# Machine-learning estimates for materials that may not exist

- Ag<sub>2</sub>LiPS<sub>4</sub> [#121]: ML-r2SCAN meta-GGA E<sub>f</sub> -0.53 eV per atom
- Co<sub>12</sub>MgPt<sub>12</sub>Sn<sub>6</sub>Zn [#187]: ML-r2SCAN meta-GGA E<sub>f</sub> -0.20 eV per atom
- Pd<sub>3</sub>Ru<sub>2</sub>Se<sub>4</sub> [#14]: ML-r2SCAN meta-GGA E<sub>f</sub> -0.29 eV per atom
- As<sub>2</sub>OSr<sub>2</sub>Ti<sub>2</sub> [#139]: ML-r2SCAN meta-GGA E<sub>f</sub> -1.71 eV per atom
- NdP<sub>2</sub>S<sub>6</sub>Tl [#4]: ML-r2SCAN+rVV10 E<sub>f</sub> -0.94 eV per atom
- Au<sub>6</sub>CuZn<sub>2</sub> [#12]: ML-r2SCAN meta-GGA E<sub>f</sub> -0.12 eV per atom
- MnO<sub>5</sub>ScTi [#62]: ML-r2SCAN+U E<sub>f</sub> -3.07 eV per atom
- LaPd<sub>4</sub>Sb<sub>4</sub>Sc<sub>2</sub> [#99]: ML-r2SCAN meta-GGA E<sub>f</sub> -0.91 eV per atom
- Ca<sub>5</sub>Cs<sub>3</sub>O<sub>16</sub>V<sub>3</sub> [#194]: ML-r2SCAN+rVV10 E<sub>f</sub> -2.70 eV per atom
- ordered SnSe<sub>0.5</sub>S<sub>0.5</sub> [#160]: ML-GGA-PBEsol E<sub>f</sub> -0.41 eV per atom
- PaSc<sub>3</sub>Zn<sub>12</sub> [#229]: ML-r2SCAN meta-GGA E<sub>f</sub> -0.27 eV per atom
- CsCu<sub>2</sub>RbS<sub>6</sub>Sc<sub>2</sub> [#63]: ML-r2SCAN meta-GGA E<sub>f</sub> -1.43 eV per atom